1. cubic YZn(100)/cubic GaAs(110): ML-r²SCAN+rVV10 (remark: this method failed a lab check) separation work 2.32 J m-2
2. W/β-Ga$_2$O$_3$(100) stack: ML-r²SCAN with HSE06 band edges (remark: this method failed a lab check) n-type SBH 0.34 eV
3. tetragonal CrNi$_6$Au(111) (space group #123): an ML model of the study of adsorption in HSE06+D4 (starting from r²SCAN+rVV10's structures) HSE06-D4 adsorption energy of CO -2.25 eV
4. orthorhombic LiAg$_2$VSe$_4$ (space group #31): ML-DFT-r2SCAN bulk elastic modulus 38.9 GPa
5. a-As-Se-Sb (33 at.% Se and 27 at.% Sb, balance As): ML-r²SCAN with HSE06's shift (remark: a learned potential made the glass; this method failed a lab check) predicted optical gap E$_{opt}$ from Tauc extrapolation 0.87 eV
6. trigonal LiGaSe$_2$ (lithium gallium selenide) (space group #156): ML-r²SCAN+rVV10 conduction-band effective mass 0.160 m₀
7. hexagonal NiSb (nickel antimonide) (space group #194), (10$\bar{1}$0) face: ML-RPBE E$_{ads}$(O) from RPBE 1.53 eV
8. monoclinic NaAlMo$_2$O$_8$ (sodium aluminum molybdate) (space group #15), Mo monovacancy ($\mathrm{V_{Mo}}$): ML-DD-RSH-CAM (remark: further charges may be stable) (+/0) charge transition level above the VBM 4.18 eV
9. monoclinic KSi$_2$P$_3$ (space group #15): ML-DFT-r2SCAN predicted band gap 1.27 eV
10. Pt3Pb on ZnO(0001): ML-r²SCAN with HSE06 band edges (remark: this method failed a lab check) n-type SBH 0.14 eV
11. cubic MgBe$_3$S$_4$ (space group #215), temperature: 300: ML-DFT-r2SCAN mean κ$_{lat}$ at 300 K with no phonon–isotope scattering (r2SCAN phonon BTE) 35 W/(m K)
12. cubic Y$_{12}$MgCo$_6$(100) (space group #204): ML-DFT-r2SCAN γ$_{surf}$ 1.10 J m-2
13. monoclinic CaIrZn(20$\bar{1}$) (space group #12): ML-DFT-r2SCAN work function Φ 2.78 eV
14. tetragonal NaBaAlTeO$_6$ (space group #129): ML-DFT-r2SCAN conduction-band effective mass 0.35 m₀
15. rhombohedral Ba$_3$Co$_2$O$_8$ (space group #166), diffusion of interstitial Ba, ion charge: 2, path: the easiest: ML-r²SCAN on a learned potential's paths diffusion barrier 0.47 eV
16. cubic Y$_3$Ni$_6$Si$_2$ (space group #229): ML-DFT-r2SCAN bulk elastic modulus 125 GPa
17. triclinic Sc$_7$TaV$_8$O$_{32}$ (space group #1): ML-DFT-HSE06 predicted band gap 1.74 eV
18. a-HfO$_2$ with a HfGe metal gate, interfacial oxygen 7 nm⁻²: ML-DFT-r2SCAN (remark: a learned potential made the glass; this method failed a lab check) metal gate effective work function 3.88 eV
19. Ba2V2O7 (space group Cmcm), interstitial Na: an ML model of the study of a defect (r²SCAN, against HSE06's band edges) (remark: further charges may be stable) defect formation energy E$_f$ (E$_F$ at midgap, most favorable chemical potentials) -0.51 eV
20. α-FeSi$_2$/c-BN(110) stack: ML-r²SCAN with HSE06 band edges (remark: this method failed a lab check) n-type SBH 2.94 eV
21. rhombohedral Pd$_4$Pt$_4$Ga (space group #148): ML-DFT-r2SCAN G-modulus 50 GPa
22. orthorhombic Cs$_2$CrSe$_3$(021) (space group #63): ML-r²SCAN+rVV10 work function Φ 3.73 eV
23. hexagonal Mn$_3$AlC$_2$ (space group #194), migration of the Al vacancy, path: the easiest: ML-r²SCAN on a learned potential's paths diffusion barrier 0.83 eV
24. monoclinic MgNb$_2$ZnFeNiO$_{12}$ (space group #12): ML-r²SCAN+U predicted band gap 0.80 eV
25. single-layer Bi$_2$Te$_3$ on a graphite electrode: ML-r²SCAN+rVV10 unrelaxed work of separation W$_{sep}$ 0.26 J m-2
26. Nb$_3$Ge/AlGaAs$_2$(001) stack: ML-r²SCAN with HSE06 band edges (remark: this method failed a lab check) n-type SBH 0.86 eV
27. hexagonal Pm$_3$TlTe$_4$C$_3$(21$\bar{3}$2) (space group #191): ML-DFT-r2SCAN work function Φ 4.01 eV
28. Ba(AcO)2(PO4)2 (space group P2_1/c, no. 14): ML-r²SCAN+U and HSE06 ε$_{inf}$ 2.96
29. trigonal CuAl$_3$Se(0001) (space group #164): ML-DFT-r2SCAN γ$_{surf}$ 0.03 J m-2
30. amorphous Sb57Al30La13 oxynitride with 35% N: ML-DFT-HSE06 (remark: a learned potential made the glass) predicted electronic gap counting tail states 2.95 eV
31. ZrIr3B2 (space group P6/mmm): ML-PBEsol + spin-orbit coupling ρ(300 K) 45.1 micro-ohm cm
32. Rb3Zn2NiF9 (space group P-3m1): ML-r²SCAN+U effective mass of holes 3.21 m₀